Compound	Symmetry	Functional	Highest polar longitudinal frequency [cm-1]
C13H5F5O2	P21	ML-r2SCAN+rVV10 and r2SCAN	3076